ML estimates for known or invented materials (not first-principles results).

formula  functional  remark  VBO (film relative to the substrate) [eV]
R-3m KPrO2(10-14) on P-43m Cu3TaS4(100)  ML-r2SCAN+rVV10 with HSE06 band edges  4f levels left out  -0.23
P42/mnm TiO2(100) on Fm-3m K2SnCl6(110)  ML-r2SCAN+rVV10 with HSE06 band edges  -  0.45
Sb2S3 (100) (Pnma)/ZnGa2O4 (100) (Fd-3m) heterointerface  ML-r2SCAN+rVV10 with HSE06 band edges  -  2.69
HfPdSn (110) (F-43m)/TlBiS2 (0001) (R-3m) heterointerface  ML-r2SCAN+rVV10 with HSE06 band edges  -  0.55
NaCl (100) (Fm-3m)/Gd3NbO7 (010) (Cmcm) heterointerface  ML-r2SCAN+rVV10 with HSE06 band edges  4f levels left out  -1.72
P42/mnm GeO2(100) on F-43m AgI(100), fit 2  ML-r2SCAN+rVV10 with HSE06 band edges  -  -3.33
ScVO4 (101) (I4_1/amd)/MnF2 (100) (P4_2/mnm) heterointerface  ML-r2SCAN+rVV10 with HSE06 band edges  -  -0.94
SrTiO3 (110) (Pm-3m)/ZrO2 (110) (Fm-3m) heterointerface  ML-r2SCAN+rVV10 with HSE06 band edges  -  -0.04